# Output of a DFT surrogate for materials that may not exist

[ML-r2SCAN] Sr3Mn deposited on a-Al2O3 (remark: a learned potential made the glass; this method failed a lab check): effective metal work function = 3.3 eV